Properties predicted by machine learning for possibly hypothetical materials:

We ran ML-HSE06 + spin-orbit coupling on the InGaAs (In fraction 0.3125)/In0.125Al0.3125Ga0.5625As heterojunction grown on In0.1875Al0.8125As(001) (remark: this method failed a lab check) and found that its conduction band offset ΔE_c (positive if lower in the first layer) is 0.45 eV.
When the GaSb/Al0.875Ga0.125As0.875Sb0.125 heterojunction grown on InP(001) is calculated with ML-HSE06 + spin-orbit coupling (remark: this method failed a lab check), the conduction band offset ΔE_c (positive if lower in the first layer) is -0.22 eV.
When the In0.25Al0.125Ga0.625N/GaN heterojunction grown on Al0.25Ga0.75N(0001) is calculated with ML-HSE06 + spin-orbit coupling (remark: this method failed a lab check), the conduction band offset ΔE_c (positive if lower in the first layer) is 0.53 eV.
We ran ML-HSE06 + spin-orbit coupling on the Ge/AlGaAs (Al fraction 0.25) heterojunction grown on Si0.59Ge0.41(001) (remark: this method failed a lab check) and found that its conduction band offset ΔE_c (positive if lower in the first layer) is 0.06 eV.
When the InAsP (P fraction 0.8125)/In0.8125Al0.0625Ga0.125As heterojunction grown on Cd0.8125Mg0.1875Te(001) is calculated with ML-HSE06 + spin-orbit coupling (remark: this method failed a lab check), the conduction band offset ΔE_c (positive if lower in the first layer) is -0.27 eV.
When the HgMgTe (Hg fraction 0.625)/HgMgTe (Hg fraction 0.5625) heterojunction grown on CdTe(001) is calculated with ML-HSE06 + spin-orbit coupling (remark: this method failed a lab check), the conduction band offset ΔE_c (positive if lower in the first layer) is 0.14 eV.
When the In0.0625Al0.3125Ga0.625P/AlGaAs (Al fraction 0.3125) heterojunction grown on In0.375Ga0.625As(001) is calculated with ML-HSE06 + spin-orbit coupling (remark: this method failed a lab check), the conduction band offset ΔE_c (positive if lower in the first layer) is 0.13 eV.
When the InAlAs (In fraction 0.25)/InGaP (In fraction 0.125) heterojunction grown on GaAs(001) is calculated with ML-HSE06 + spin-orbit coupling (remark: this method failed a lab check), the conduction band offset ΔE_c (positive if lower in the first layer) is -0.05 eV.
When the Si0.5Ge0.40625Sn0.09375/InGaP (In fraction 0.25) heterojunction grown on Si0.03Ge0.97(001) is calculated with ML-HSE06 + spin-orbit coupling (remark: this method failed a lab check), the conduction band offset ΔE_c (positive if lower in the first layer) is 0.29 eV.
We ran ML-HSE06 + spin-orbit coupling on the In0.8125Ga0.1875As0.875Sb0.125/GaSb heterojunction grown on InP(001) (remark: this method failed a lab check) and found that its conduction band offset ΔE_c (positive if lower in the first layer) is 0.99 eV.
When the In0.25Al0.625Ga0.125N/In0.0625Al0.3125Ga0.625N heterojunction grown on In0.125Ga0.875N(0001) is calculated with ML-HSE06 + spin-orbit coupling (remark: this method failed a lab check), the conduction band offset ΔE_c (positive if lower in the first layer) is 0.13 eV.
We ran ML-HSE06 + spin-orbit coupling on the In0.3125Ga0.6875As0.75Sb0.25/InP heterojunction grown on InP(001) (remark: this method failed a lab check) and found that its conduction band offset ΔE_c (positive if lower in the first layer) is 0.17 eV.
When the InGaP (In fraction 0.5)/GaAsSb (Sb fraction 0.625) heterojunction grown on AlP(001) is calculated with ML-HSE06 + spin-orbit coupling (remark: this method failed a lab check), the conduction band offset ΔE_c (positive if lower in the first layer) is -0.17 eV.
We ran ML-HSE06 + spin-orbit coupling on the InAlP (In fraction 0.375)/Al0.1875Ga0.8125P0.875Sb0.125 heterojunction grown on GaP(001) (remark: this method failed a lab check) and found that its conduction band offset ΔE_c (positive if lower in the first layer) is 0.29 eV.
When the MgTe/InSb heterojunction grown on CdTe(001) is calculated with ML-HSE06 + spin-orbit coupling (remark: this method failed a lab check), the conduction band offset ΔE_c (positive if lower in the first layer) is -1.35 eV.
When the AlN/In0.125Al0.1875Ga0.6875N heterojunction grown on Al0.8125Ga0.1875N(0001) is calculated with ML-HSE06 + spin-orbit coupling (remark: this method failed a lab check), the conduction band offset ΔE_c (positive if lower in the first layer) is -1.58 eV.
We ran ML-HSE06 + spin-orbit coupling on InAs/In0.25Ga0.75As on InAs(001) (remark: this method failed a lab check) and found that its conduction band offset ΔE_c (positive if lower in the first layer) is 0.10 eV.
We ran ML-HSE06 + spin-orbit coupling on the InGaAs (In fraction 0.3125)/GaAsSb (Sb fraction 0.0625) heterojunction grown on InP(001) (remark: this method failed a lab check) and found that its conduction band offset ΔE_c (positive if lower in the first layer) is 0.15 eV.
When the In0.3125Al0.6875As0.3125P0.6875/ZnSTe (Te fraction 0.4375) heterojunction grown on GaAs(001) is calculated with ML-HSE06 + spin-orbit coupling (remark: this method failed a lab check), the conduction band offset ΔE_c (positive if lower in the first layer) is 0.23 eV.
We ran ML-HSE06 + spin-orbit coupling on the InAlAs (In fraction 0.5)/In0.875Ga0.125As0.6875P0.3125 heterojunction grown on InP(001) (remark: this method failed a lab check) and found that its conduction band offset ΔE_c (positive if lower in the first layer) is -0.54 eV.
When the AlGaAs (Al fraction 0.5625)/Al0.3125Ga0.6875P0.625Sb0.375 heterojunction grown on GaAs(001) is calculated with ML-HSE06 + spin-orbit coupling (remark: this method failed a lab check), the conduction band offset ΔE_c (positive if lower in the first layer) is -0.06 eV.
We ran ML-HSE06 + spin-orbit coupling on GaSb/In0.1875Al0.8125As0.125Sb0.875 on AlSb(001) (remark: this method failed a lab check) and found that its conduction band offset ΔE_c (positive if lower in the first layer) is 0.57 eV.
When the Hg0.5625Cd0.4375S0.75Se0.25/In0.6875Ga0.3125As0.8125P0.1875 heterojunction grown on InP(001) is calculated with ML-HSE06 + spin-orbit coupling (remark: this method failed a lab check), the conduction band offset ΔE_c (positive if lower in the first layer) is 0.44 eV.
When the Cd0.5Mg0.5Se0.375Te0.625/CdSeTe (Te fraction 0.3125) heterojunction grown on ZnTe(001) is calculated with ML-HSE06 + spin-orbit coupling (remark: this method failed a lab check), the conduction band offset ΔE_c (positive if lower in the first layer) is -0.74 eV.
We ran ML-HSE06 + spin-orbit coupling on the In0.1875Al0.75Ga0.0625As/In0.125Al0.4375Ga0.4375P heterojunction grown on In0.8125Al0.1875As(001) (remark: this method failed a lab check) and found that its conduction band offset ΔE_c (positive if lower in the first layer) is -0.31 eV.
We ran ML-HSE06 + spin-orbit coupling on the InP/InGaSb (In fraction 0.0625) heterojunction grown on InAs(001) (remark: this method failed a lab check) and found that its conduction band offset ΔE_c (positive if lower in the first layer) is 0.41 eV.
We ran ML-HSE06 + spin-orbit coupling on the In0.0625Al0.5625Ga0.375As/In0.125Al0.375Ga0.5As0.8125P0.1875 heterojunction grown on GaAs(001) (remark: this method failed a lab check) and found that its conduction band offset ΔE_c (positive if lower in the first layer) is -0.02 eV.
When the Ge/CdMgS (Cd fraction 0.625) heterojunction grown on In0.5625Al0.4375As(001) is calculated with ML-HSE06 + spin-orbit coupling (remark: this method failed a lab check), the conduction band offset ΔE_c (positive if lower in the first layer) is 0.22 eV.
We ran ML-HSE06 + spin-orbit coupling on the AlN/In0.1875Al0.5Ga0.3125N heterojunction grown on AlN(0001) (remark: this method failed a lab check) and found that its conduction band offset ΔE_c (positive if lower in the first layer) is -1.48 eV.
We ran ML-HSE06 + spin-orbit coupling on Zn0.75Mg0.25S/Hg0.25Mg0.75S0.75Te0.25 on InP(110) (remark: this method failed a lab check) and found that its conduction band offset ΔE_c (positive if lower in the first layer) is -0.19 eV.
We ran ML-HSE06 + spin-orbit coupling on In0.125Ga0.875As0.1875Sb0.8125/Al0.5625Ga0.4375As0.125Sb0.875 on InP(001) (remark: this method failed a lab check) and found that its conduction band offset ΔE_c (positive if lower in the first layer) is 0.29 eV.
When the InAlAs (In fraction 0.5625)/In0.1875Ga0.8125As0.5Sb0.5 heterojunction grown on AlP(110) is calculated with ML-HSE06 + spin-orbit coupling (remark: this method failed a lab check), the conduction band offset ΔE_c (positive if lower in the first layer) is 0.04 eV.